formula  symmetry  functional  efficiency of an ideal solar cell 0.5 μm thick by direct absorption [%]
AuGe$_{2}$O$_{3}$(BO$_{3}$)  P31m, trigonal  ML-r2SCAN shifted to the HSE06 gap  3.0
La$_{3}$Pa$_{2}$N$_{5}$S$_{2}$  I4/mmm, tetragonal  ML-r2SCAN shifted to the HSE06 gap  11.6
C$_{16}$H$_{26}$N$_{2}$S$_{2}$  P$\bar{1}$, triclinic  ML-r2SCAN+rVV10 shifted to the HSE06 gap  0.0
ZnB2S3O13  No. 11  ML-r2SCAN shifted to the HSE06 gap  0.1